These notes report only estimates from a machine-learned model of what the named methods would give, not calculations or measurements. Some random noise has been added.

Going by estimated r²SCAN, the interfacial segregation energy (energy at the preferred interface site, taking the semiconductor interior as zero) for the aluminum-on-Si substitution at the interface between V3Si (A15) and SiGe(110) (remark: an idealized interface) should be about -0.47 eV.
Note on an interstitial silver atom where Hf3Ge2 meets Ge(110) (remark: an idealized interface): interfacial dopant segregation energy with estimated r²SCAN is about -1.96 eV.
If estimated r²SCAN is used for an interstitial chromium atom at the junction of V3B2 and Si(111) (remark: an idealized interface), the resulting interface segregation energy (lowest-energy interface site minus semiconductor bulk site) is about -3.5 eV.
The short answer is that the estimated r²SCAN dopant segregation energy (best interface site relative to the semiconductor interior, negative if the interface is preferred) for the TaNi3/Si(001) interface with substitutional zinc (remark: an idealized interface) is -1.4 eV.
Note on an interface between AuCu3 (relaxed from COD 9013496) and Si(001) containing substitutional beryllium on the Si site (remark: an idealized interface): segregation energy per dopant atom with estimated r²SCAN is -1.78 eV.
With the estimated r²SCAN functional, the interface segregation energy (lowest-energy interface site minus semiconductor bulk site) for substitutional sulfur on the Si site at the interface between ZrGe2 and SiGe(001) (remark: an idealized interface) works out to about -1.5 eV.
The interface segregation energy (referenced to the dopant inside the semiconductor, negative if the best interface site attracts it) for an interface between Cr and Si(001) containing zinc substituting for Si (remark: an idealized interface), according to estimated r²SCAN, is about -1.6 eV.
Applied to substitutional nitrogen on the Ge site where NiSi (MnP type) meets Ge(111) (remark: an idealized interface), estimated r²SCAN gives the dopant segregation energy (best interface site relative to the semiconductor interior, negative if the interface is preferred) as -2.1 eV.
If you need the solute segregation energy (energy with the dopant at its preferred interface site less that with it in the semiconductor) for one indium atom in place of a host Si atom at the junction of Nb (bcc) and SiGe(001) (remark: an idealized interface), estimated r²SCAN gives about -1.20 eV.
Method: estimated r²SCAN; property: best-site segregation energy (interface minus semiconductor interior); structure: zinc substituting for Si in the interfacial region of CaGe2/Si(111) (remark: an idealized interface); value: -1.10 eV.
The estimated r²SCAN interfacial segregation energy for an interface between Ti2Pd (relaxed from COD 1522585) and Ge(111) containing an extra vanadium atom between lattice sites (remark: an idealized interface) is about -2.53 eV.
This section concerns one selenium atom in place of a host Ge atom at the interface of AuCu on Ge(001) (remark: an idealized interface), whose segregation energy (minimum dopant energy over interface sites minus its energy within the semiconductor) in estimated r²SCAN is about -1.8 eV.
In estimated r²SCAN, the segregation energy associated with a single zinc atom replacing Ge located at the Ge(001)/ZrSi boundary (remark: an idealized interface) is -1.0 eV.
The estimated r²SCAN functional places the minimum segregation energy (interface minus semiconductor interior, at the most favourable site) for the sulfur interstitial at the interface that Si(001) forms with Hf5Ge3 (Mn5Si3 type) (remark: an idealized interface) at -2.4 eV.
The segregation energy per dopant atom for the Pd_i defect at the interface of Pd (fcc) on Si(110) (remark: an idealized interface), according to estimated r²SCAN, is -1.9 eV.
For the a-Zr0.9Y0.1O1.95/Si(001) interface with an interstitial aluminum atom (remark: an idealized interface; a learned potential made the glass), estimated r²SCAN gives the best-site segregation energy (interface minus semiconductor interior) as about -3.9 eV.
For a system consisting of one magnesium atom in place of a host Si atom where Ni2Ga3 meets Si(001) (remark: an idealized interface), the estimated r²SCAN segregation energy is about -2.22 eV.
